the scandium zirconium sulfide Sc7Zr2S11 [P-1, #2] was studied in ML-r²SCAN+rVV10, where its ΔEf equals -2.13 eV/atom.